Surrogate-model predictions

{"formula": "bixbyite Y2O3", "case": "N–Co defect pair (N_i–Co_i)", "xc": "ML-HSE06 hybrid DFT", "binding energy for Co_i[+1] + N_i[−2] ⇌ (Co_i–N_i)[−1] (positive if bound) [eV]": 1.18}
{"formula": "Si", "case": "Cr–Be defect pair (Cr_i–Be_Si)", "xc": "estimated HSE06 hybrid DFT", "binding energy for neutral defects (positive if bound) [eV]": 2.73}